Crystal & Space group & Theory & Result \\
\hline
NbNi2 & Fd-3m, no. 227 & ML-r2SCAN meta-GGA & density 9.2 g/cm3 \\
Cd2MgO3 & Cmc2_1, no. 36 & ML-r2SCAN meta-GGA & maximum longitudinal piezoelectric coefficient e33* 1.93 C m⁻² \\